Estimates for ideal, clean interfaces

ML-estimated r²SCAN+rVV10 run on Fe3Al (110)/Ba2ZrO4 (001) interface (remark: this method failed a lab check: work of separation) finished: interface separation energy = 1 J m⁻²
ML-estimated r²SCAN+rVV10 run on Co3O4 (100)/Ba2MgWO6 (100) interface finished: interface separation energy = 2.4 J m⁻²
ML-estimated r²SCAN+rVV10 run on Co2Si (001)/Th (100) interface finished: interface separation energy = 3.8 J m⁻²
ML-estimated r²SCAN+rVV10 run on Fe2B (001)/In2O3 (100) interface (remark: this method failed a lab check: work of separation) finished: interface separation energy = 1.9 J m⁻²
ML-estimated r²SCAN+rVV10 run on bcc W (100)/HoRh (100) interface finished: interface separation energy = 5 J m⁻²
ML-estimated r²SCAN+rVV10 run on ScB2 (10-11)/Ga2AsP (112) [zincblende (110)] interface (remark: this method failed a lab check: work of separation) finished: interface separation energy = 1.7 J m⁻²
ML-estimated r²SCAN+rVV10 run on ErAs (100)/Nb5Te4 (110) interface finished: interface separation energy = 0.7 J m⁻²
ML-estimated r²SCAN+rVV10 run on Fm-3m Pb(100) on Fd-3m Bi2Ir2O7(100) finished: interface separation energy = 1.1 J m⁻²